# Neural-network predictions (not simulated directly)

At the ML-r2SCAN meta-GGA level, RbCa3Ag2P15 (space group Cc) shows a me* of 1.0 m₀.